GaAs(001) with a Re3B overlayer / ML-r2SCAN with HSE06 band edges (remark: this method failed a lab check) / n-SBH: 0.7 eV
3C-SiC(110) with a Pt5Ga3 overlayer / ML-r2SCAN with HSE06 band edges (remark: this method failed a lab check) / n-SBH: 0.7 eV